Machine-learning estimates, not calculations

film of ZrTe3(001) on BaMg2Sb2(0001) / estimated r2SCAN+rVV10 (remark: this method failed a lab check: work of separation) / work of separation: 0.54 J/m²
film of LaZn(100) on VB(010) / estimated r2SCAN+rVV10 / work of separation: 3.58 J/m²
film of TaN(10-10) (P-62m) on InNbO4(010) / estimated r2SCAN+rVV10 (remark: this method failed a lab check: work of separation) / work of separation: 2.95 J/m²
film of Ho(10-11) on BaCO3(001) / estimated r2SCAN+rVV10 (remark: this method failed a lab check: work of separation) / work of separation: 1.1 J/m²
film of Ni3Si(110) on Nb3Al2C(100) / estimated r2SCAN+rVV10 / work of separation: 4.77 J/m²
Pm-3m VRh3(100) on P63/mcm Hf5Ge3(10-10) / estimated r2SCAN+rVV10 / work of separation: 4.95 J/m²
AgMg(110) on MgWO4(−111) (wolframite type) / estimated r2SCAN+rVV10 (remark: this method failed a lab check: a work of adhesion's change between two substrates) / work of separation: 0.89 J/m²
film of TiSi(110) on TmOI(001) / estimated r2SCAN+rVV10 (remark: this method failed a lab check: work of separation) / work of separation: 0.39 J/m²